Estimates, from a fitted model

compound | ML-estimated band gap [electronvolts]
Au2 Cl3, 1.87
Pb$_{0.8}$Ni$_{0.2}$S, 0.76
Bi4 Br2 S5, 1.45
Ag1 B4 Na1 O7, 3.62
Al1 As1 Sn1 Te1, 0.71
CaZn$_{1.23}$Hg$_{0.77}$N$_{2}$, 1.39
Bi$_{0.9}$La$_{1.1}$S$_{3}$, 1.03
CuGaSnSe4 (I-4), 1.27
As1 F1 Hg3 S4, 2.40
CoGe0.8Si0.2O3, 3.37
Ta$_{0.9537}$Nb$_{0.0397}$Cr$_{0.02}$Ga$_{0.9866}$O$_{4}$, 4.42
CsGd2Ag3O5, 3.05
Sn$_{2}$SbS$_{1.48}$Se$_{0.52}$I$_{3}$, 1.55
NaK2LaZn2F10, 7.58
Pr1 S3 Yb1, 1.74
AgAl$_{0.93}$Ga$_{0.07}$Te$_{2}$, 2.13
Bi$_{0.5}$Sb$_{1.5}$S$_{3}$, 1.40
Cs1 H2 I3 O9, 4.11
Cu1 I2, 1.48
Na8 Sm2 Te8 Zn1, 1.99
Na$_{0.92}$K$_{0.08}$InS$_{2}$, 2.75
LiSrPrS3, 3.16
Ba2 O6 Ta1 Tb1, 4.36
Ag9 Cl6 Cs6 I5 S2, 2.52
EuSc0.3Pr0.7CuSe3, 1.49
CuGa$_{0.9}$In$_{0.1}$S$_{2}$, 2.33
Na$_{3}$GdS$_{2.4}$Se$_{0.6}$, 3.10
P2 Rb2 Se6 Sn1, 2.01
K2 Na3 S1 Se6 Tm3, 2.58
Ca2HfMn0.1Ti0.9O6 (P21/c), 2.84
K$_{3}$As$_{0.75}$P$_{0.25}$, 0.92
Ni1 O16 Sr11, 1.74